Estimated by a model fitted to DFT

ML-predicted HSE06 run on hexagonal La2O3 [P-3m1], N on O's site next to interstitial Cu finished: association energy (N_{O}•• + Cu_{i}•• ⇌ (N_{O}–Cu_{i})••••, positive if bound) = -0.17 eV
surrogate HSE06 run on c-Si, defect pair of substitutional carbon and a vanadium interstitial finished: association energy (C_{Si}× + vanadium_{i}•• ⇌ (C_{Si}–vanadium_{i})••, positive if bound) = -0.03 eV
ML-predicted HSE06 run on CaF2 [Fm-3m], defect pair of oxygen incorporated on the fluorine sublattice and tungsten incorporated on the calcium sublattice finished: association energy (O_{F}′ + W_{Ca}′′ ⇌ (O_{F}–W_{Ca})′′′, positive if bound) = -0.32 eV
ML-predicted HSE06 run on sinoite (Si2N2O), defect pair of selenium incorporated on the nitrogen sublattice and a nickel interstitial finished: association energy (Fermi level at the conduction band minimum, positive if bound) = -0.21 eV
ML-HSE06 run on HfZrO4 [Pc], defect pair of barium incorporated on the zirconium sublattice and a lithium interstitial, an ordered alloy finished: association energy (neutral defects, positive if bound) = 4.08 eV
ML-estimated HSE06 run on β-Si3N4 [P63/m], defect pair of aluminum incorporated on the silicon sublattice and an oxygen interstitial finished: association energy (neutral defects, positive if bound) = 0.73 eV
estimated HSE06 run on monoclinic HfO2 [P21/c], defect pair of carbon incorporated on the oxygen sublattice and a sodium interstitial finished: association energy (C_{O}• + Na_{i}• ⇌ (C_{O}–Na_{i})••, positive if bound) = 0 eV
ML-estimated HSE06 run on zinc-blende GaAs [F-43m], defect pair of fluorine incorporated on the arsenic sublattice and tin incorporated on the gallium sublattice finished: association energy (F_{As}× + Sn_{Ga}• ⇌ (F_{As}–Sn_{Ga})•, positive if bound) = 0.8 eV
surrogate HSE06 run on rutile SnO2 [P42/mnm], defect pair of arsenic incorporated on the oxygen sublattice and titanium incorporated on the tin sublattice finished: association energy (As_{O}••• + Ti_{Sn}× ⇌ (As_{O}–Ti_{Sn})•••, positive if bound) = 1.13 eV
ML-estimated HSE06 run on anatase (TiO2), defect pair of manganese incorporated on the titanium sublattice and niobium incorporated on the titanium sublattice finished: association energy (neutral defects, positive if bound) = 1.47 eV
ML-estimated HSE06 run on C [Fd-3m], defect pair of substitutional lanthanum and a hydrogen interstitial finished: association energy (La_{C}× + H_{i}× ⇌ (La_{C}–H_{i})×, positive if bound) = 3.21 eV
estimated HSE06 run on zinc-blende AlAs [F-43m], I on As's site next to interstitial Li finished: association energy (I_{As}•• + Li_{i}• ⇌ (I_{As}–Li_{i})•••, positive if bound) = -0.74 eV
ML-estimated HSE06 run on α-Al2O3, defect pair of a chromium interstitial and a nitrogen interstitial finished: association energy (Cr_{i}× + N_{i}′ ⇌ (Cr_{i}–N_{i})′, positive if bound) = 0.87 eV
surrogate HSE06 run on bixbyite In2O3, defect pair of scandium incorporated on the indium sublattice and titanium incorporated on the indium sublattice finished: association energy (Sc_{In}× + Ti_{In}• ⇌ (Sc_{In}–Ti_{In})•, positive if bound) = 0.07 eV
ML-HSE06 run on zinc-blende GaP [F-43m], defect pair of arsenic incorporated on the phosphorus sublattice and tellurium incorporated on the phosphorus sublattice finished: association energy (As_{P}× + Te_{P}• ⇌ (As_{P}–Te_{P})•, positive if bound) = -0.04 eV
estimated HSE06 run on wurtzite AlN [P63mc], defect pair of selenium incorporated on the nitrogen sublattice and tungsten incorporated on the aluminum sublattice finished: association energy (Fermi level in the middle of the gap, positive if bound) = -0.12 eV
estimated HSE06 run on 4H-SiC [P63mc], defect pair of scandium incorporated on the silicon sublattice and zinc incorporated on the silicon sublattice finished: association energy (Fermi level in the middle of the gap, positive if bound) = -0.62 eV
ML-predicted HSE06 run on cuprite (Cu2O), defect pair of fluorine incorporated on the oxygen sublattice and sodium incorporated on the copper sublattice finished: association energy (F_{O}× + Na_{Cu}× ⇌ (F_{O}–Na_{Cu})×, positive if bound) = 0.47 eV
ML-predicted HSE06 run on 2H-WSe2, defect pair of niobium incorporated on the tungsten sublattice and rhenium incorporated on the tungsten sublattice finished: association energy (Fermi level at the valence band maximum, positive if bound) = 0.36 eV
estimated HSE06 run on m-ZrO2, defect pair of indium incorporated on the zirconium sublattice and scandium incorporated on the zirconium sublattice finished: association energy (neutral defects, positive if bound) = 1.02 eV
ML-estimated HSE06 run on BN [F-43m], Cl on N's site next to S on N's site finished: association energy (Cl_{N}× + S_{N}• ⇌ (Cl_{N}–S_{N})•, positive if bound) = 0.22 eV
surrogate HSE06 run on monoclinic Ga2O3, defect pair of carbon incorporated on the oxygen sublattice and a sodium interstitial finished: association energy (neutral defects, positive if bound) = 0.74 eV
ML-estimated HSE06 run on hexagonal GeO2, defect pair of a hydrogen interstitial and a nitrogen interstitial finished: association energy (H_{i}• + N_{i}′ ⇌ (H_{i}–N_{i})×, positive if bound) = 2.76 eV
ML-estimated HSE06 run on zinc-blende InP [F-43m], As on In's site next to C on In's site finished: association energy (neutral defects, positive if bound) = 0.65 eV
ML-predicted HSE06 run on zinc-blende ZnSe, defect pair of calcium incorporated on the zinc sublattice and a hydrogen interstitial finished: association energy (Ca_{Zn}× + H_{i}′ ⇌ (Ca_{Zn}–H_{i})′, positive if bound) = 0.23 eV
ML-predicted HSE06 run on α-quartz SiO2 [P3221], defect pair of boron incorporated on the silicon sublattice and calcium incorporated on the silicon sublattice finished: association energy (Fermi level at the conduction band minimum, positive if bound) = -1.44 eV
ML-HSE06 run on wurtzite BeO, defect pair of tellurium incorporated on the oxygen sublattice and a lithium interstitial finished: association energy (Te_{O}••• + Li_{i}• ⇌ (Te_{O}–Li_{i})••••, positive if bound) = -1.23 eV
ML-predicted HSE06 run on zinc-blende GaSb [F-43m], C on Ga's site next to Mg on Ga's site finished: association energy (neutral defects, positive if bound) = 1.11 eV
ML-HSE06 run on diamond-cubic Ge [Fd-3m], Bi on Ge's site next to Na on Ge's site finished: association energy (Bi_{Ge}• + Na_{Ge}′ ⇌ (Bi_{Ge}–Na_{Ge})×, positive if bound) = 0.92 eV
surrogate HSE06 run on hexagonal GaN, defect pair of silicon incorporated on the nitrogen sublattice and a beryllium interstitial finished: association energy (Si_{N}× + Be_{i}•• ⇌ (Si_{N}–Be_{i})••, positive if bound) = 0.51 eV
estimated HSE06 run on B1 MgO, defect pair of a carbon interstitial and a chromium interstitial finished: association energy (C_{i}× + Cr_{i}• ⇌ (C_{i}–Cr_{i})•, positive if bound) = 1.35 eV
surrogate HSE06 run on zinc-blende SiGe, defect pair of antimony incorporated on the silicon sublattice and a manganese interstitial, an ordered alloy finished: association energy (Sb_{Si}• + Mn_{i}× + e⁻ ⇌ (Sb_{Si}–Mn_{i})×, positive if bound) = 0.26 eV